Approximate values from a learned model for known or invented materials (not simulated directly):

Crystal  Space group  Method  Single-crystal elastic constant C13 [GPa]
SeHKN4O  P21/c  ML-r²SCAN+rVV10  15